# Neural-network predictions for materials that may not exist (not calculations)

| formula | method | remark | formation energy per atom [eV atom⁻¹] |
|---|---|---|---|
| a-Ca0.52Si0.32B0.16O1.24N0.11 | ML-r2SCAN+rVV10 | a learned potential made the glass | -3.00 |